rhombohedral KBaGeNbO6 [R-3c, rhombohedral] / ML-r2SCAN / mean electron mass: 1.26 electron masses
rhombohedral RbNa2BiCl6 [R3, rhombohedral] / ML-r²SCAN+rVV10 / mean electron mass: 2.59 electron masses
orthorhombic TaBr2Cl2 [Immm, orthorhombic] / ML-r²SCAN+rVV10 / mean electron mass: 2.42 electron masses
monoclinic LiAlAs2O7 [C2/c, monoclinic] / ML-r2SCAN / mean electron mass: 0.49 electron masses
orthorhombic C6H4Cl2N2In [Pnma, orthorhombic] / ML-r²SCAN+rVV10 / mean electron mass: 5.7 electron masses
monoclinic Ca2MnO3(PO4) [Cm, monoclinic] / ML-r²SCAN+U / mean electron mass: 6.2 electron masses
tetragonal Mg3InV16O36 [I4, tetragonal] / ML-r²SCAN+U / mean electron mass: 12.5 electron masses
Ca(ClO2)2 [Ccce] / ML-r²SCAN+rVV10 / mean electron mass: 0.90 electron masses
triclinic Na3MgTaO5 [P-1, triclinic] / ML-r²SCAN+rVV10 / mean electron mass: 1.72 electron masses
monoclinic (NH4)2CP4O13 [C2/c, monoclinic] / ML-r²SCAN+rVV10 / mean electron mass: 0.66 electron masses
monoclinic KC6HO4Cl2·2H2O [P21/c, monoclinic] / ML-r²SCAN+rVV10 / mean electron mass: 3.7 electron masses
orthorhombic LiMgBeIn2CuTe6 [P212121, orthorhombic] / ML-r²SCAN+rVV10 / mean electron mass: 0.28 electron masses
monoclinic Nd2Al4GeBi2O16 [C2/m, monoclinic] / ML-r2SCAN / mean electron mass: 0.63 electron masses
monoclinic LiUF4 [C2/c, monoclinic] / ML-r²SCAN+U+rVV10 / mean electron mass: 1.25 electron masses
tetragonal LiBaAl3N4 [I41/a, tetragonal] / ML-r²SCAN+rVV10 / mean electron mass: 0.86 electron masses
rhombohedral Pb2(SO4)3 [R-3, rhombohedral] / ML-r2SCAN / mean electron mass: 2.70 electron masses